{"compound": "ZnP2(001) [P4_32_12] covered by MoO2(101) [P4_2/mnm]", "method": "ML-r2SCAN+rVV10 with HSE06 band edges", "remark": "this method failed a lab check", "n-SBH [eV]": 0.90}
{"compound": "Pm-3m YPt3(100) on C2/m MgV2O6(001)", "method": "ML-r2SCAN+rVV10 with HSE06 band edges", "remark": "this method failed a lab check", "n-SBH [eV]": 0.58}